# ML estimates for known or invented materials (not first-principles results)

ML-r²SCAN predicts that W8Rh8Pd3Mo16Ta (space group P1, No. 1) has a plasma energy of 3.47 eV.

ML-r²SCAN predicts that Cu9YSe13S (space group P4mm, No. 99) has a plasma energy of 2.66 eV.

ML-r²SCAN predicts that In2LaBaSi2 (space group P-3m1, No. 164) has a plasma energy of 3.33 eV.

ML-r²SCAN predicts that ZnSrPt2Mg4 (space group R-3m, No. 166) has a plasma energy of 5.10 eV.

ML-r²SCAN gives Fe3GeO (space group Cmcm, No. 63) a plasma energy of 2.87 eV.

ML-r²SCAN gives Co4Mn2Si5B2 (space group P4/mbm, No. 127) a plasma energy of 2.19 eV.

ML-r²SCAN predicts that Pd5VP (space group P4/mmm, No. 123) has a plasma energy of 2.74 eV.

ML-r²SCAN predicts that LiNa2K7Te (space group P-6m2, No. 187) has a plasma energy of 3.10 eV.

ML-r²SCAN predicts that Pt12CoFe4Zn3Ca4 (space group Pmm2, No. 25) has a plasma energy of 3.39 eV.

ML-r²SCAN gives RhLa3Se2 (space group Immm, No. 71) a plasma energy of 2.49 eV.

ML-r²SCAN predicts that Hf2TaZn (space group P4/mmm) has a plasma energy of 4.79 eV.

ML-r²SCAN predicts that Al4PtGe5 (space group R-3m, No. 166) has a plasma energy of 3.93 eV.